Approximate values: calculated results with some random noise added.

Next is Geᵢ migration in AlN (neutral charge state), where approximate r²SCAN puts the migration energy for two-dimensional diffusion in the (0 0 1) plane at about 0.98 eV.
At the approximate r²SCAN level, the migration energy (Em) parallel to [1 1̄ 1] for Heᵢ migration in garnet Y₃Al₅O₁₂ (#230, neutral charge state) is 1.05 eV.
Note that the approximate r²SCAN migration energy (Em) parallel to [0 0 1] for Sᵢ migration in polar orthorhombic HfO₂ (#29, 2+ charge state) is about 0.91 eV.
Approximate r²SCAN migration energy for two-dimensional diffusion in the (1 0 0) plane for F migration by the vacancy mechanism in HfO2 (P21/c, monoclinic, on O's site, paired with a vacancy of O, charge +3) (remark: The guest and the vacancy have formal charges of one sign, so they may repel, and be kept together only by the definition): 0.96 eV.
The approximate HSE data give the migration energy (Em) parallel to [0 1 0] for W migration by the interstitial mechanism in Ga2O3 (C2/m, β-phase, charge +6) (remark: r2SCAN's barrier changed by +0.30 eV from the smaller supercell to the larger, so it may not be converged in the cell's size; The r2SCAN search in 90 sites also met a path whose top is at only about 1.7 eV) as about 2.60 eV.
Q: What is the approximate r²SCAN migration energy for two-dimensional diffusion in the (0 0 1) plane for Moᵢ migration in GaN (3+ charge state, unpaired electrons: 3) (remark: If the spin changes on the way, to 1 unpaired electrons, the barrier in r2SCAN could be as low as 1.70 eV; If the spin changes on the way, to 1 unpaired electrons, the barrier in HSE06 could be as low as 1.93 eV)? A: about 2.07 eV.
At the approximate HSE level, the migration energy for two-dimensional diffusion in the (0 0 1) plane for Brᵢ migration in bulk 2H-WS₂ (#194, 1+ charge state) is about 0.95 eV.
We consider Tiᵢ migration in rhombohedral LaAlO₃ (#167, 4+ charge state) (remark: In r2SCAN a form with the displaced host atom further from the guest, or the host further rearranged, lies up to 0.3 eV below the lowest compact form), for which the approximate HSE E_mig for 3D diffusion is 2.54 eV.
Question: For Sᵢ migration in α-quartz SiO₂ (#154, neutral charge state), what is the migration energy (Em) parallel to [0 0 1] in approximate HSE? Answer: 1.1 eV.
For v_Co-mediated Au_Co diffusion in fluorite-type CoSi₂ (#225), the E_mig for 3D diffusion at the approximate r²SCAN level of theory is 1.78 eV.
The value we adopt for the approximate r²SCAN E_mig for 3D diffusion of Gaᵢ migration in bixbyite Sc₂O₃ (#206, 3+ charge state) is about 1.8 eV.
Our approximate HSE estimate of the migration energy (Em) parallel to [0 0 1] for Sᵢ migration in zircon-type ZrSiO₄ (#141, 2- charge state) (remark: In r2SCAN a form with the displaced host atom further from the guest, or the host further rearranged, lies up to 0.7 eV below the lowest compact form) is about 0.5 eV.
